Estimated by a model fitted to DFT

4H-SiC, substitutional Cl on the C site next to interstitial Cu; ML-HSE06; association energy for Cl_C(0) + Cu_i(+1) → Cl_C–Cu_i(+1) 1.44 eV
silicon, Cl interstitial beside a Ge_Si substitution; ML-estimated HSE06 (remark: shallow levels aren't counted); transition level for +1/0 relative to the VBM 1.07 eV
alpha-Al2O3 in R-3c, one Sc atom in place of a host Al atom and the Si_Al substitutional defect on neighbouring sites; surrogate HSE06; binding energy (positive if they attract) (Sc_Al(0) + Si_Al(-1) → Sc_Al–Si_Al(-1)) 1.05 eV
baddeleyite (ZrO2), F_i defect and Ni occupying one Zr site side by side; ML-HSE06 (remark: shallow levels aren't counted); transition level above valence band (-3/-4) 5.13 eV
monoclinic HfO2, tantalum on the hafnium site paired with titanium replacing a hafnium atom; ML-estimated HSE06; binding energy (positive if they attract) (Ta_Hf(0) + Ti_Hf(-1) → Ta_Hf–Ti_Hf(-1)) 0.12 eV
TiO2 in I41/amd, Ta in interstitial configuration, q = +5, anatase; ML-HSE06; energy barrier for diffusion (excluding formation) 2.41 eV
β-Si3N4, 1NN complex of C on the Si sublattice with Ga at a site normally held by Si; ML-predicted HSE06; binding energy with the Fermi level at the valence band's top 0.61 eV
LiTaO3 in R3c, mobile interstitial Cu in the 0 charge state, rhombohedral; ML-estimated r2SCAN; energy barrier for diffusion (excluding formation) 1.22 eV
Hf0.5Zr0.5O2 in hafnia's polar orthorhombic form, with Hf and Zr in alternate (001) planes, Br on O's site next to W on Hf's site; ML-estimated HSE06; reaction energy gain for Br_O(-1) + W_Hf(-4) → Br_O–W_Hf(-5) 1.27 eV
bixbyite Y2O3, Ga substituting for Y adjacent to a single N atom replacing O; ML-estimated HSE06; stabilization energy of the pair in Ga_Y(0) + N_O(+4) → Ga_Y–N_O(+4) 1.75 eV
rutile GeO2 in P42/mnm, complex of a vacancy on the O site and a Cl_i interstitial; surrogate HSE06; Fermi-level-dependent binding energy at the conduction band's bottom 1.43 eV
wurtzite GaN, Cd on Ga's site next to Zn on Ga's site; ML-predicted HSE06; binding energy for all-neutral constituents 0.36 eV